Hf₄CuGe (I422, no. 97) by ML-r²SCAN -> B_0 134 GPa
Li12Er26N39 (P3m1) by ML-r²SCAN -> B_0 133 GPa